Calculated results with some random noise added

According to approximate DFT-HSE06, the B_{Si}–B_{C} complex in 4H-SiC (P6₃mc, no. 186) has a transition level ε(0/-) measured from the VBM of 1.02 eV. At the approximate DFT-HSE06 level, Ca on Al's site next to a vacancy of O in α-Al2O3 (R-3c) shows a transition level ε(+/0) measured from the VBM of 3.85 eV. At the approximate DFT-HSE06 level, the Y_{Hf}–C_{O} complex in baddeleyite-type HfO₂ shows a transition level ε(2-/3-) measured from the VBM of 3.09 eV. According to approximate DFT-HSE06, the Ta_{Zr}–Cl_{O} complex in monoclinic ZrO₂ (P2₁/c, no. 14) has a transition level ε(2+/+) measured from the VBM of 3.81 eV.